Estimates for ideal, clean interfaces

| compound | functional | interface separation energy [J/m2] |
|---|---|---|
| PtSn (10-10)/YGe (010) junction | ML-r²SCAN+rVV10 | 2.1 |